# Output of a DFT surrogate for real and hypothetical materials

With ML-r2SCAN+rVV10, we obtain for P63/m Nb3Se4(10-10) on F-43m AlSb(110) (remark: this method failed a lab check) a work of separation of 0.85 J/m².
Calculations on trigonal CaCd2As2(10-11) grown on hexagonal MgTe(10-10), coincidence cell 2 with ML-r2SCAN+rVV10 (remark: this method failed a lab check) yield a work of separation of 0.52 J/m².